Predictions of a model fitted to DFT for materials that may not exist (not calculations):

1. (100) orthorhombic Ba1 Sc2 Se4 surface [Pnma]: ML-DFT (r2SCAN) ionization energy 4.39 eV
2. SrMg2PbSe2O2 [P63mc], (20-23) surface: ML-DFT (r2SCAN) ionization energy 4.82 eV
3. Y2MnO4(RuO4) [I-4m2], (100) surface: ML-DFT (r2SCAN) ionization energy 5.91 eV
4. (01-15) rhombohedral P1 Sn1 Te3 surface [R-3]: ML-r2SCAN+rVV10 ionization energy 4.89 eV
5. K2ThTi2O7 [Cmc21], (130) surface: ML-r2SCAN+rVV10 ionization energy 4.67 eV
6. LiY2TlS4 [P21/m], (210) surface: ML-DFT (r2SCAN) ionization energy 5.25 eV
7. (001) orthorhombic Hf1 O2 Se2 Sn1 surface [Pmma]: ML-DFT (r2SCAN) ionization energy 6.20 eV
8. (121) orthorhombic Er1 S3 Sc1 surface [Pnma]: ML-DFT (r2SCAN) (remark: 4f levels left out) ionization energy 6.25 eV
9. (100) orthorhombic Be3 S1 Te2 surface [Cmc2<sub>1</sub>]: ML-r2SCAN+rVV10 ionization energy 6.00 eV
10. (010) orthorhombic potassium lutetium double tungstate surface [Pbcn]: ML-DFT (r2SCAN) ionization energy 5.80 eV
11. (10-10) hexagonal praseodymium trihydroxide surface: ML-DFT (r2SCAN) (remark: 4f levels left out) ionization energy 5.91 eV
12. LaMg3Bi3 [P31], (10-11) surface: ML-r2SCAN+rVV10 ionization energy 4.19 eV
13. (4-2-23) rhombohedral B2 K1 Nb1 O6 surface [R-3]: ML-DFT (r2SCAN) ionization energy 6.57 eV
14. (100) orthorhombic arsenic anhydride surface [Pnma]: ML-r2SCAN+rVV10 ionization energy 9.41 eV
15. (121) orthorhombic Gd1 O3 Sm1 surface [Pnma]: ML-DFT (r2SCAN) (remark: 4f levels left out) ionization energy 5.73 eV
16. K2LiAlBi2 [Ibam], (001) surface: ML-DFT (r2SCAN) ionization energy 2.10 eV
17. (112) tetragonal F5 H8 N1 surface [I4<sub>1</sub>/a]: ML-r2SCAN+rVV10 ionization energy 9.11 eV
18. Bi4SiO8 [C2/m], (20-1) surface: ML-DFT (r2SCAN) ionization energy 5.51 eV
19. ZnAlAsS [R3m], (12-32) surface: ML-r2SCAN+rVV10 ionization energy 5.63 eV
20. (0001) trigonal magnesium pyrovanadate surface [P31m]: ML-DFT (r2SCAN) ionization energy 8.74 eV
21. (101) monoclinic Hf3 Lu8 Se18 surface [C2]: ML-DFT (r2SCAN) ionization energy 5.71 eV
22. (100) tetragonal Ca1 Hf4 O9 surface [I-4]: ML-r2SCAN+rVV10 ionization energy 6.18 eV
23. (10-1) monoclinic Au1 O6 Sc2 Y1 surface [C2]: ML-DFT-PBEsol ionization energy 5.92 eV
24. (102) triclinic Bi1 F1 Mg2 Se3 surface [P1]: ML-r2SCAN+rVV10 ionization energy 5.65 eV
25. (112) orthorhombic Nb12 O33 Rb1 Ta1 surface [Pmmm]: ML-DFT (r2SCAN) ionization energy 6.83 eV
26. (001) orthorhombic Hf1 N4 O1 Ta2 surface [Cmcm]: ML-DFT (r2SCAN) ionization energy 5.33 eV
27. SiOS [P21/c], (001) surface: ML-r2SCAN+rVV10 ionization energy 7.14 eV
28. (110) monoclinic Lu1 Mo1 O4 surface [P2/c]: ML-DFT (r2SCAN) ionization energy 4.69 eV
29. (101) monoclinic As7 Co1 Os1 Si1 surface [P2<sub>1</sub>]: ML-DFT (r2SCAN) ionization energy 5.11 eV
30. KTlRuBr6 [P-31c], (0001) surface: ML-r2SCAN+rVV10 ionization energy 5.54 eV
31. (001) monoclinic Al1 Mg3 O12 P2 Pd1 V1 surface [C2/c]: ML-r2SCAN+rVV10 ionization energy 6.04 eV
32. (11-20) rhombohedral Ac1 Mo1 N3 surface [R3c]: ML-r2SCAN+rVV10 ionization energy 5.28 eV